# Learned estimates of DFT results for known or invented materials (not simulated directly)

Compound	Functional	Remark	Interfacial work of separation [J/m²]
Be(0001) on La2O3(0001) (A-type sesquioxide structure)	ML-r2SCAN+rVV10	this method failed a lab check	1.14
ScB2 (10−11) with a La (111) overlayer	ML-r2SCAN+rVV10	this method failed a lab check	2.50
ZnAl2O4 (001) with a CuPd (110) overlayer	ML-r2SCAN+rVV10	this method failed a lab check	1.09
C54-structured TiSi2 (010) with a NiAl (110) overlayer	ML-r2SCAN+rVV10	this method failed a lab check	2.88